crystal & space group & method & remark & result \\
\hline
Br$_5$CsHgPb & C2/c & ML-r²SCAN+rVV10 & - & effective mass of a hole (m*$_h$) 0.84 mₑ \\
Co$_2$AlSi$_2$(01$\bar{1}$1) with a SrSn(001) overlayer & - & ML-r²SCAN+rVV10 & this method failed a lab check & separation work 1.59 J/m² \\
Fe-Zr-Hf glass (39 at.% Zr and 12 at.% Hf, balance Fe) & - & ML-r²SCAN & a learned potential made the glass; the modulus is about 15% above a fully relaxed glass's & elastic modulus 85 GPa \\
TiSi(001) with an InGaO$_3$(0001) overlayer & - & ML-r²SCAN+rVV10 & this method failed a lab check & separation work 2.21 J/m² \\